Machine-learning estimates, not calculations

[ML-predicted HSE06] θ-Al₂O₃, nearest-neighbor P_{Al}–P_{Al} pair: E_bind (> 0 is attractive) for P_{Al} (q = +2) + P_{Al} (q = +2) ⇌ (P_{Al}–P_{Al}) (q = +4) = -1.7 eV
[ML-predicted HSE06] zinc-blende ZnS [F-43m], Sn on Zn's site next to a vacancy of Zn: E_bind (> 0 is attractive) for EF = Ev + Eg/2 = 1.95 eV